Estimates, from a fitted model

In what follows, the ML-estimated Debye temperature θ_D of Nb0.92Pd0.08 is taken as 270 K.

In what follows, the ML-estimated average volume per atom of Ca$_{1.9}$Sr$_{0.1}$Si$_{3}$BaO$_{9}$ is taken as 13.4 Å³ per atom.

In what follows, the ML-estimated band gap of Gd2.964Pb0.036Fe5S12 is taken as 0.46 eV.

In what follows, the ML-estimated average volume per atom of CaSbNO$_{2}$ is taken as 14.2 Å³ per atom.